Estimates, from a fitted model

Columns: ML-estimated band gap [eV]; ML-estimated static dielectric constant ε_s
Te3P2Se8: 1.5, 18.7
Mo$_{0.9}$Si$_{0.1}$Se$_{2}$: 1.5, 13.5
VAl(BO3)2: 2.8, 8.1
Pb$_{2}$Cu(BO$_{2}$)$_{6}$: 3.0, 8.6
Eu$_{2}$Ge$_{0.94}$Si$_{0.06}$Se$_{4}$: 1.8, 12.2
lithium lanthanum selenide (LiLaSe₂): 2.6, 17.7
TlGaP$_{2}$Se$_{6}$: 2.1, 14.8
Rb$_{2}$CuCl$_{2}$Br$_{1.95}$I$_{0.05}$ [Cmce, No. 64]: 1.8, 6.0
In$_{2}$SrSe$_{4}$: 2.4, 11.4
Rb$_{2}$Ga$_{2}$As$_{2}$S$_{9}$: 2.6, 8.6
Ga$_{1.65}$Cu$_{0.2}$S$_{2.8}$: 2.6, 9.2
Br$_{4.04}$Cs$_{2}$I$_{1.96}$Sn: 1.9, 7.8
Tb$_{4}$InSbS$_{9}$: 2.1, 20.2
ordered Ba$_{0.2}$Ca$_{0.8}$Te: 3.3, 11.0
potassium lithium gallium phosphide (K₂LiGaP₂): 1.9, 12.2
KPt$_{5}$BO$_{12}$: 1.7, 10.1
Ni$_{0.6164}$Co$_{0.0536}$S$_{2}$: 0.9, 10.0
Cs$_{2}$SmEu$_{2}$H$_{9}$: 1.9, 10.8
SnNF: 2.6, 13.8
Ho$_{4}$Sn(SeO)$_{4}$: 1.2, 19.1
Ga$_{4}$GePbSe$_{6}$S$_{3}$: 2.2, 14.5
RbEuAsO$_{4}$ [Pnma, No. 62]: 2.7, 10.1
C$_{2}$OS$_{2}$N$_{1.8}$Br$_{0.2}$: 2.7, 4.42
Dy$_{2}$HfS$_{4.9}$Se$_{0.1}$: 1.6, 23.4